Rough figures, taken from calculations and perturbed at random

Q: What does approximate HSE give for the O$_{\mathrm{N}}$–Ge$_{\mathrm{Si}}$ pair in β-silicon nitride (P6$_{3}$/m) (remark: the host may rearrange around Ge_Si–O_N(-3); some electrons of Ge_Si–O_N(-3) may be the host's own)?
A: The (1−/3−) transition level above the valence band is 5.54 eV.

Q: What does approximate HSE give for the Ge$_{\mathrm{Si}}$–C$_{\mathrm{Si}}$ pair in c-silicon?
A: The binding energy E$_{b}$ (Fermi level in the middle of the gap, > 0 is attractive) is 0.29 eV.

Q: What does approximate HSE give for the Ge$_{\mathrm{Y}}$–F$_{\mathrm{O}}$ pair in cubic yttria?
A: The binding energy E$_{b}$ ((F$_{\mathrm{O}}$–Ge$_{\mathrm{Y}}$)$^{••}$ from F$_{\mathrm{O}}^{•}$ + Ge$_{\mathrm{Y}}^{•}$, > 0 is attractive) is 0.15 eV.

Q: What does approximate HSE give for the Sb$_{\mathrm{Ge}}$–Ga$_{\mathrm{Ge}}$ pair in diamond-cubic germanium?
A: The binding energy E$_{b}$ (Fermi level in the middle of the gap, > 0 is attractive) is 0.75 eV.

Task: estimate the approximate r²SCAN result for Br diffusing interstitially in rhombohedral lithium tantalate (R3c) (charge state +1).
Answer: ΔE$_{m}$ ([1 2 $\bar{1}$] direction) 1.24 eV

Q: What does approximate HSE give for the C$_{\mathrm{i}}$–Al$_{\mathrm{C}}$ pair in cubic diamond (carbon) (remark: Al_C–C_i(+3) has rearranged away from the named sites; Al_C–C_i(+3) may not be converged)?
A: The binding energy E$_{b}$ ((Al$_{\mathrm{C}}$–C$_{\mathrm{i}}$)$^{•••}$ from Al$_{\mathrm{C}}^{•}$ + C$_{\mathrm{i}}^{•}$ + h⁺, > 0 is attractive) is 5.01 eV.

Q: What does approximate HSE give for the Va$_{\mathrm{Ga}}$–Be$_{\mathrm{Ga}}$ pair in alpha-gallium nitride (remark: Be_Ga–v_Ga(-4) may not be converged; Be_Ga–v_Ga can rearrange into a lower defect)?
A: The binding energy E$_{b}$ ((Be$_{\mathrm{Ga}}$–Va$_{\mathrm{Ga}}$)′′′′ from Be$_{\mathrm{Ga}}$′ + Va$_{\mathrm{Ga}}$′′′, > 0 is attractive) is -1.18 eV.

Task: estimate the approximate HSE result for Mg on Si's site next to interstitial Na in alpha-quartz SiO2 (P3221) (remark: the host may rearrange around Mg_Si–Na_i(+1)).
Answer: (1+/0) donor level below the conduction band 5.89 eV

Q: What does approximate HSE give for B migration by the interstitial mechanism in ZrO2 (P42/nmc) (tetragonal, charge +3) (remark: With this defect the whole of the smaller supercell can distort from the tetragonal structure, and fall in r2SCAN by 0.2 eV)?
A: The energy barrier for migration within the (0 0 1) plane is 0.85 eV.

Task: estimate the approximate HSE result for the Si$_{\mathrm{Hf}}$–Lu$_{\mathrm{Hf}}$ pair in monoclinic hafnia.
Answer: (0/1−) acceptor level above the valence band 1.22 eV

Q: What does approximate HSE give for the N$_{\mathrm{O}}$–N$_{\mathrm{O}}$ pair in α-aluminum oxide?
A: The (2+/1+) double donor level above the valence band is 1.71 eV.

Q: What does approximate HSE give for S diffusing interstitially in ordered zincblende Si$_{0.5}$Ge$_{0.5}$ (F$\bar{4}$3m) (charge state 0) (remark: The program warned of excitonic_instability at the lowest form or on the highest hop, so an electronic state may not be the lowest; At the highest saddle the closed shell isn't the lowest electronic state)?
A: The migration barrier for 3D percolation is 1.75 eV.

Q: What does approximate r²SCAN give for vacancy-assisted diffusion of substitutional Ca on Ga sites in β-gallium(III) oxide (C2/m) (charge state -4) (remark: The guest and the vacancy have formal charges of one sign, so they may repel, and be kept together only by the definition; In r2SCAN a form with the empty site further from the guest, or the host further rearranged, lies up to 0.5 eV below the lowest compact form; The r2SCAN search in 90 sites also met a path whose top is at only about 1.8 eV)?
A: The ΔE$_{m}$ ([0 1 0] direction) is 2.25 eV.

Q: What does approximate HSE give for Va$_{\mathrm{Mg}}$ in rocksalt magnesium oxide?
A: The (0/1−) acceptor level above the valence band is 0.3 eV.

Q: What does approximate HSE give for the Si$_{\mathrm{Hf}}$–P$_{\mathrm{Si}}$ pair in zircon-type hafnium silicate (remark: P_Si–Si_Hf(-4) may not be converged; the host may rearrange around P_Si–Si_Hf(-4))?
A: The (1−/4−) transition level above the valence band is 6.07 eV.

Task: estimate the approximate HSE result for Be migration by the interstitial mechanism in GaAs (F-43m) (zinc-blende, charge +2).
Answer: migration barrier for 3D percolation 0.69 eV

Q: What does approximate r²SCAN give for vacancy-assisted diffusion of substitutional S on P sites in zincblende gallium phosphide (F$\bar{4}$3m) (charge state +2) (remark: The guest and the vacancy have formal charges of one sign, so they may repel, and be kept together only by the definition)?
A: The migration barrier for 3D percolation is 2.28 eV.

Q: What does approximate HSE give for the H$_{\mathrm{i}}$–Si$_{\mathrm{La}}$ pair in hexagonal lanthana?
A: The (0/2−) transition level above the valence band is 4.8 eV.

Q: What does approximate HSE give for the Si$_{\mathrm{B}}$–S$_{\mathrm{N}}$ pair in cubic boron nitride?
A: The binding energy E$_{b}$ (Fermi level in the middle of the gap, > 0 is attractive) is -1.81 eV.

Q: What does approximate HSE give for the C$_{\mathrm{i}}$–B$_{\mathrm{Si}}$ pair in 4H-silicon carbide?
A: The (0/1−) acceptor level above the valence band is 2.51 eV.

Q: What does approximate HSE give for the F$_{\mathrm{i}}$–N$_{\mathrm{O}}$ pair in InGaZnO$_{4}$ (IGZO) (P2/m) (alloy with ordered site occupancy) (remark: N_O–F_i can rearrange into a lower defect; F_i can rearrange into a lower defect)?
A: The binding energy E$_{b}$ ((N$_{\mathrm{O}}$–F$_{\mathrm{i}}$)′′ from N$_{\mathrm{O}}$′ + F$_{\mathrm{i}}$′, > 0 is attractive) is -0.39 eV.

Q: What does approximate HSE give for Si on B's site next to a vacancy of B in cubic BAs (F-43m)?
A: The binding energy E$_{b}$ ((Si$_{\mathrm{B}}$–Va$_{\mathrm{B}}$)′′ from Si$_{\mathrm{B}}^{•}$ + Va$_{\mathrm{B}}$′′′, > 0 is attractive) is 2.03 eV.

Q: What does approximate HSE give for F diffusing interstitially in zincblende indium phosphide (F$\bar{4}$3m) (charge state -1)?
A: The migration barrier for 3D percolation is 1.12 eV.

Task: estimate the approximate HSE result for the Sc$_{\mathrm{Hf}}$–Al$_{\mathrm{Zr}}$ pair in ordered Hf$_{0.5}$Zr$_{0.5}$O$_{2}$ (Pc) (alloy with ordered site occupancy) (remark: Al_Zr–Sc_Hf(+2) can rearrange into a lower defect; the host may rearrange around Al_Zr–Sc_Hf(+2); Al_Zr–Sc_Hf can rearrange into a lower defect; the host may rearrange around Al_Zr(+1); the host may rearrange around Sc_Hf(+1)).
Answer: binding energy E$_{b}$ (Fermi level at the host's own trapped hole's level, > 0 is attractive) 1.5 eV